## Sr2BiCu4N8 (space group No. 65)
ML-DFT-r2SCAN results
elastic anisotropy index Aᵁ: 1.54

## Pd6Ir7Ga (space group No. 148)
ML-DFT-r2SCAN results
max. atomic moment: 0.271 μ_B

## Ag2CuVTe2S2 (space group Pmn21)
ML-DFT-r2SCAN results
E: 31.1 GPa

## TiTaNiAg (space group No. 99)
ML-DFT-r2SCAN results
LSPR quality factor −ε′/ε″ (λ = 633 nm): 0.00

## Pd2NiSn4 (space group No. 38)
ML-DFT-r2SCAN results
DOS at the Fermi level (SOC included): 0.349 per eV per atom

## Y5Ge3B (space group No. 125)
ML-DFT-r2SCAN results
zero-point energy: 31.3 meV per atom

## Ca2BN2Br (space group No. 166)
ML-r2SCAN shifted to the HSE06 gap results
refractive index n (λ → ∞): 1.88

## NaBO2 (space group No. 129)
ML-rev-vdW-DF2 results
predicted minimum direct band gap: 4.43 eV

## CePtP (space group No. 194)
ML-DFT-r2SCAN results
spin polarization ratio at the Fermi level: 70 %

## Be2VCrO6 (space group P-1)
ML-r2SCAN+U shifted to the HSE06 gap results
refractive index n (λ → ∞): 2.34

## Ca3HgTi4O12 (space group No. 94)
ML-r2SCAN shifted to the HSE06 gap results
n(E ⊥ c) at 589 nm: 2.37

## MnCN2 (space group No. 164)
ML-DFT-r2SCAN results
elastic modulus c13: 64 GPa

## Nb5Co6Ga (space group Cmmm)
ML-DFT-r2SCAN results
spin polarization P of the electric current: 54 %

## Sc4Sb2S9 (space group R-3m)
ML-r2SCAN+rVV10 results
Θ_D: 329 K

## Rb2TiF6 (space group P-3m1)
ML-DFT-r2SCAN results
vibrational free energy at 1000 K: -350 meV per atom

## SrV3O7 (space group Pnma)
ML-DFT-r2SCAN results
atomic volume: 13.7 Å3/atom

## Y8MgAl3Co (space group C2/m)
ML-DFT-r2SCAN results
total magnetic moment per atom: 0.003 Bohr magnetons per atom

## BaPtSeO6 (space group No. 149)
ML-DFT-r2SCAN results
largest thin-film piezoelectric coefficient e_31,f: 0.46 C/m2

## SnMg2O4 (space group No. 227)
ML-DFT-r2SCAN results
atomic volume: 11.4 Å3/atom

## TaSb2 (20-1) [C2/m] with a Ti2AlC (0001) [P63/mmc] overlayer
ML-r2SCAN+rVV10 results
Φ(film) − Φ(substrate): -0.09 eV

## BaAu3In4 (space group No. 123)
ML-DFT-r2SCAN results
bare conduction-electron plasma energy E_p: 5.58 eV

## MgAl2Cl8 (space group No. 12)
ML-r2SCAN+rVV10 results
splitting between the lowest and second-lowest conduction bands: 0.83 eV

## U2Tl18Se3O42 (space group No. 2)
ML-DFT-r2SCAN results
elastic modulus c44: 35.4 GPa

## BaInSbPdRu (space group No. 1)
ML-DFT-r2SCAN results
interband ε_2 at 1.5 eV: 19.0